compound & space group & method & transverse sound velocity [km s⁻¹] \\
\hline
Be15CrFe14O31 & P-4m2, #115 & ML-r2SCAN+U & 4.48 \\
TaCoN2 & Pnma, #62 & ML-r²SCAN & 3.33 \\
K4Rb2Sc6Bi6C3 & Cmmm, #65 & ML-r2SCAN+rVV10 & 1.86 \\
Nb2SbO6 & C2/c, #15 & ML-r²SCAN & 3.33 \\
Hf2InSiAuS & P1, #1 & ML-r²SCAN & 2.23 \\
Gd3YI3 & I4132, #214 & ML-r2SCAN+rVV10 & 1.66 \\
CaMgZnNiIr & Immm, #71 & ML-r²SCAN & 2.26 \\
Mn2Ni13 & P-1 & ML-r²SCAN & 3.28 \\
Ce3Gd5Si15 & P422 & ML-r²SCAN & 3.07 \\
Ag2Al2Te3S & C2, #5 & ML-r²SCAN & 1.84 \\
Cs3Ba4AlAs9C & P-1, #2 & ML-r2SCAN+rVV10 & 1.63 \\
Hf5Ni6Al & Immm, #71 & ML-r²SCAN & 2.03 \\
Cd3Ag3Ge17Se8 & P-1, #2 & ML-r²SCAN & 2.14 \\
Ba2In6SiSb & R-3m, #166 & ML-r²SCAN & 1.69 \\
Cd2MnHfTe5 & Cmc21, #36 & ML-r2SCAN+rVV10 & 1.53 \\
CuAu7 & Fm-3m, #225 & ML-r²SCAN & 1.111 \\
Ti4Sn(AsO4)6 & R-3, #148 & ML-r²SCAN & 3.34 \\
YVMoRu & F-43m, #216 & ML-r²SCAN & 2.43 \\
YMnPt3Rh3 & R3m, #160 & ML-r²SCAN & 2.44 \\
TmMgAl & P-62m, #189 & ML-r²SCAN & 3.10 \\
Ti4C2SbS & P-6m2, #187 & ML-r²SCAN & 4.07 \\
RbBiO3 & Pccn, #56 & ML-r²SCAN & 1.94 \\
Zr3MnSi2 & Pnma, #62 & ML-r²SCAN & 3.70 \\
MgCd2S3 & Imm2, #44 & ML-r2SCAN+rVV10 & 2.15 \\
SmAlGe & Cmcm, #63 & ML-r²SCAN & 3.03 \\
Sr2LaFe3O8 & Pmc21 & ML-r2SCAN+U & 3.51 \\
Ga4PdCu2 & R-3m, #166 & ML-r²SCAN & 1.85 \\
V5C4 & I4/m, #87 & ML-r²SCAN & 5.48 \\
Zr5RhP & P4/mmm, #123 & ML-r²SCAN & 2.67 \\
CsSc9O14 & P21/c, #14 & ML-r²SCAN & 3.67 \\
Ba3LaTmS6 & R-3c, #167 & ML-r2SCAN+rVV10 & 2.51 \\
Ni3Ge & Imm2 & ML-r²SCAN & 2.61 \\